Estimates, from a fitted model

# ML-estimated dielectric constant; ML-estimated enthalpy of formation [eV/atom]; ML-estimated bandgap [eV]; ML-estimated Debye temperature [kelvins]; ML-estimated bulk modulus B [GPa]
Sr2Ca2Ti2Ge9O26 | 14 -2.47 3.8 459 106
Sr5Ga4Ni2Te2O19 | 11 -2.30 3.3 386 104
SrNdGaO4 | 19 -3.12 4.8 460 139
Ba4ErB3O10 | 12 -3.22 5.4 336 77
orthorhombic YPdO3 (Pnma, No. 62) | 14 -2.30 1.3 441 170
BeAs2 | 12 -0.25 1.2 417 71
Sr4Ga3ErO10 | 12 -2.94 4.9 398 100
Ba2BeSi2O7 | 9 -3.34 7.0 443 101
PrP11O29 | 5.9 -2.48 7.4 441 44.4
Ce0.016Ba2YTa0.1Nb0.9O6.032 | 43 -3.44 3.8 452 146
Eu3Ta4Ga12O31 | 18 -2.67 3.5 402 145
Ce2(MoO4)3 | 10 -2.65 2.6 319 57
SiRb6SO8 | 7.0 -2.23 4.9 247 36.2
Sr2Si5N8 | 11 -1.39 4.3 673 160
RbLiTiO3 | 12 -2.77 4.2 400 64
BaPbS3 | 23 -1.14 1.6 200 38.4
Cd3H2Na6O19Se6 | 8 -1.38 4.6 306 43.2
SnC | 13 0.49 1.6 465 139
K2MnI4 | 6.2 -1.30 3.7 120 12.4
Rb3LaGd3BO9 | 15 -3.14 5.0 310 86
orthorhombic YTaSnO6 (Pnma, No. 62) | 20 -3.01 4.1 484 173
KB(HO)4 | 5.6 -1.68 6.6 406 29.0
Ca4NdCr3O10 | 16 -3.00 2.8 524 146
Ba2HoNb0.96Ta0.04Ce0.018O6.04 | 40 -3.44 3.8 435 147
ErTbZnO4 | 14 -3.29 4.4 391 136
Ca4YBi3O10 | 21 -2.50 3.4 321 67
ZnH4O8Br2 | 6.6 -0.58 4.9 305 30.9
LiAlSi1.85Zr0.15O6 | 9 -3.19 7.4 770 139
SrW0.94Mo0.06O4 | 9 -2.78 4.7 316 71
Rb5Ba2AlTe3O15 | 10 -2.12 3.8 293 56
orthorhombic BeRuO3 (Pnma, No. 62) | 17 -1.83 0.61 597 227
Ca5Ta3NbO15 | 33 -3.30 4.2 469 136